Estimated by a model fitted to DFT

Compound & Symmetry & System & Method & Result \\
\hline
InGaZnO₄ (indium gallium zinc oxide) & P2/m, no. 10 & Ti_In-v_Ga associate, an ordered alloy & ML-predicted HSE & binding energy (positive if they attract) (Ti_In(+1) + v_Ga(0) + 2 h⁺ → Ti_In–v_Ga(+3)) 0.27 eV \\
diamond-cubic Ge & Fd-3m & Si on Ge's site next to interstitial Na & ML-HSE & binding energy (positive if they attract) (Si_Ge(0) + Na_i(+1) → Si_Ge–Na_i(+1)) -0.01 eV \\